Estimates, from a fitted model

ML-estimated hardness H [GPa]:
AlFeCoNi: 3.52
CaCu3Sn4O12: 11.9
FeIrGe: 6.1
ordered TiSn0.5Si0.5: 7.1
Pnma Y3Cu: 1.81
Hf0.46Sm0.54O1.926: 11.5
GdSr3N3: 4.32
Sn12Se: 1.15
PtW: 6.2
Co2MoSi4: 10.9
Hf2Fe17: 6.5
AgMg2GaSe4: 2.10
Co1.68Cr0.32FeGe: 5.9
In6Si: 0.54
CoKP2O7: 6.7
EuCeCuTe3: 1.67
LuVNb: 2.93
Tb0.5Nd0.5Sb: 3.05
W2BaC: 6.6
Cr0.05Cu0.95: 2.88
Mg2V4O: 5.6
Cu0.05As1.52Sb0.38Ni2.9: 4.06
MnZnFeCoNi: 2.52
AlTl9Te6: 0.94
HfTiTa: 3.07
ordered Hf0.5Ti0.5Ta0.5Nb0.5C2: 29.3
Hf0.9Fe6Sn5.92Al0.08: 5.9
Ti2Mn: 4.31
Ce3Si2: 4.16
Ca6As: 0.77
Mn2.15Ir5B1.98P0.02: 6.5
ScRh3O0.55C0.45: 5.3